All results below come from a machine-learned surrogate that estimates what the named method would give; none is a calculation or measurement. Some random noise has been added.

Question: For a single Au atom replacing Si as a nearest neighbour of Sc substituting for Si in SiGe, what is the binding energy (separated minus paired, all defects neutral) in ML-estimated HSE06? Answer: 1.0 eV.
If you need the capture energy (drop in energy on adding one neutral interstitial to the neutral cluster) for the vanadium interstitial held at a vacant site bordered by two Al in substitutional positions in Si, ML-estimated HSE06 gives about 2.7 eV.
The table lists the ML-estimated HSE06 total cluster binding energy for a complex of one vacancy and three S and one Al on adjoining lattice sites in germanium (remark: all defects neutral) as 6.5 eV.
Within the ML-estimated HSE06 approximation, the neutral binding energy (referenced to the two isolated neutral defects, positive if pairing is favoured) for a defect pair in SiGe, ordered as zinc blende (the real alloy is random) with a vacancy on the Ge sublattice next to Sc on the Si sublattice takes the value about 2.92 eV.
